According to ML-r2SCAN+rVV10 and HSE06, C8F20Cl2CoO6 (P-1, triclinic) has an electronic permittivity of 2.11.